Compound  Symmetry  System  Theory  Remark  Transition level below conduction band (+1/0) [eV]
RbBH$_{4}$  P4$_{2}$/nmc, no. 137  Si$_{B}$ defect  ML-r2SCAN with HSE06 band edges  further charges may be stable  2.10
Ba$_{2}$MgBi$_{2}$  Cmc2$_{1}$, no. 36  La$_{Ba}$ defect  ML-HSE06  further charges may be stable  0.00
Li2LaTaO5  P-1  N on O's site  ML-r2SCAN with HSE06 band edges  further charges may be stable  3.71
SrTeSe2  Pm  I on Se's site  ML-r2SCAN+rVV10 with HSE06 band edges  further charges may be stable  0.00
AgNO$_{3}$  R3c, no. 161  H$_{i}$ defect  ML-DD-RSH-CAM  further charges may be stable  2.98
BaTe  Fm$\bar{3}$m, no. 225  Y$_{Ba}$ defect  ML-r2SCAN+rVV10 with HSE06 band edges  further charges may be stable  0.02
Sr$_{2}$CuGaO$_{3}$S  P4/nmm, no. 129  Pr$_{Sr}$ defect  ML-HSE06  further charges may be stable; 4f levels left out  0.01
SiC  P3m1, no. 156  As$_{Si}$ defect  ML-r2SCAN with HSE06 band edges  further charges may be stable  0.03
Lu$_{7}$AlN$_{8}$  F$\bar{4}$3m, no. 216  H$_{i}$ defect  ML-HSE06  further charges may be stable  0.00
Zn$_{2}$Sn$_{2}$As$_{3}$P  C2, no. 5  Sb$_{Sn}$ defect  ML-HSE06  further charges may be stable  0.01
BeSnAs$_{2}$  I$\bar{4}$2d, no. 122  O$_{As}$ defect  ML-HSE06  further charges may be stable  1.26
K$_{4}$TiSiF$_{12}$  P$\bar{3}$m1, no. 164  F$_{K}$ defect  ML-DD-RSH-CAM  further charges may be stable  6.25
Cu2HfTe3  C2/m  Tb on Cu's site  ML-HSE06  further charges may be stable; 4f levels left out  0.08
In3ScO6  C2/c  Al on In's site  ML-r2SCAN with HSE06 band edges  further charges may be stable  2.69
HgMgVO$_{4}$  Cmcm, no. 63  H$_{O}$ defect  ML-HSE06  further charges may be stable  1.20
BeIn$_{2}$SiO$_{6}$  P2$_{1}$/c, no. 14  Cl$_{O}$ defect  ML-r2SCAN with HSE06 band edges  further charges may be stable  0.07
Ca$_{4}$(P$_{2}$Se$_{6}$)$_{3}$  P$\bar{1}$, no. 2  N$_{Se}$ defect  ML-r2SCAN+rVV10 with HSE06 band edges  further charges may be stable  1.86
Ga$_{3}$AlP$_{4}$  P$\bar{4}$3m, no. 215  Ti$_{Al}$ defect  ML-r2SCAN with HSE06 band edges  further charges may be stable  1.35
CaBeTe$_{2}$  I$\bar{4}$2d, no. 122  Te$_{Ca}$ defect  ML-HSE06  further charges may be stable  2.26
HfZrCr$_{4}$O$_{16}$  P2$_{1}$/c, no. 14  H$_{i}$ defect  ML-HSE06  further charges may be stable  1.32
HfTiO$_{4}$  P$\bar{1}$, no. 2  Nb$_{Hf}$ defect  ML-HSE06  further charges may be stable  1.29
SrLaAgS$_{3}$  P2$_{1}$/m, no. 11  Sr$_{S}$ defect  ML-r2SCAN with HSE06 band edges  further charges may be stable  0.35
In2Si2O7  C2/m  interstitial O  ML-HSE06  further charges may be stable  3.22
KNdMg$_{14}$Zn$_{7}$Te$_{23}$  Cmc2$_{1}$, no. 36  Mg$_{i}$ defect  ML-r2SCAN with HSE06 band edges  further charges may be stable; 4f levels left out  0.45